Predictions of a model fitted to DFT for real and hypothetical materials (not first-principles results).

* monoclinic C14H8F6P2 (space group P21/c): ML-r²SCAN+rVV10 predicted band gap 3.91 eV
* hexagonal Hf3N8Nb4 (space group P63/mmc): ML-DFT-r2SCAN shear modulus 193 GPa
* tetragonal Au4BaCd4 (space group P42/nmc), (1 0 0) face: ML-DFT-r2SCAN work function 3.66 eV
* monoclinic AgCsHfSe3 (space group P21/m): ML-DFT-r2SCAN electronic permittivity by r2SCAN 6.48
* Ag(110) [Fm-3m]/BeSe(110) [F-43m] contact: ML-r²SCAN+rVV10 with HSE06 band edges (remark: this method failed a lab check) electron barrier 1.46 eV
* tetragonal AgPtW (space group P4/nmm): ML-DFT-r2SCAN phonon-limited resistivity at 300 K 10.0 μΩ cm
* trigonal La6PSr (space group P3m1): ML-DFT-PBEsol phonon-limited resistivity at 300 K 183 μΩ cm
* cubic ordered In0.875Ga0.125Sb (space group F-43m), Ga vacancy (VGa), under the most favorable growth conditions for the defect: ML-r²SCAN+rVV10 with HSE06 band edges (remark: further charges may be stable) formation energy with Fermi level in mid gap 1.89 eV
* monoclinic C14H8Br2S2 (space group C2/c), (1 0 0) face: ML-r²SCAN+rVV10 surface energy 0.10 J/m2
* amorphous S87La7Ta6 oxynitride with 22% N: an ML model of a learned potential density 3.52 g/cm³
* rhombohedral LiNaO3Ti (space group R3c): ML-DFT-HSE06 electronic permittivity 3.78
* In2SnSe (space group I-42d), (001) surface: ML-DFT-r2SCAN ionization energy 4.66 eV
* glassy In2O3-Ga2O3-SiO2 (37.9 mol% In2O3 and 23.4 mol% Ga2O3, balance SiO2): ML-r²SCAN+rVV10 (remark: a learned potential made the glass) formation energy -2.15 eV/atom
* Tl in Pd at 450 K: ML-DFT-r2SCAN free energy of segregation to grain boundaries -0.29 eV
* tetragonal FP5Sr8 (space group I-4), (1 0 1) face: ML-r²SCAN+rVV10 ionization energy 2.96 eV
* P63/mmc Zn(0001) on Pbcn W2C(101): ML-r²SCAN+rVV10 (remark: this method failed a lab check) work of separation 3.05 J/m²
* TiC(100) contact to 1L-SnO: ML-r²SCAN+rVV10 with HSE06 band edges (remark: this method failed a lab check) electron barrier 1.59 eV
* triclinic Ba4Ni3O28P8V (space group P1): ML-r²SCAN+U hole mass 37 m_e
* cubic IrMnRh6 (space group Fm-3m): ML-DFT-r2SCAN shear modulus 152 GPa
* amorphous Al70La20Si10 oxide: ML-DFT-HSE06 (remark: a learned potential made the glass) predicted gap with tail states 5.39 eV
* Si26Cl10F2N4Se2 (space group P-1): ML-r²SCAN+rVV10 mean electron mass 0.69 m_e
* Pt3Sn(111) contact to 1L-ZrNCl: ML-r²SCAN+rVV10 with HSE06 band edges (remark: this method failed a lab check) electron barrier 0.40 eV
* IrTe2 contact to 1L-HfSe2: ML-r²SCAN+rVV10 unrelaxed work of separation 0.28 J/m²
* C10H17NO3Se (space group P-1): ML-r²SCAN+rVV10 mean electron mass 5.7 m_e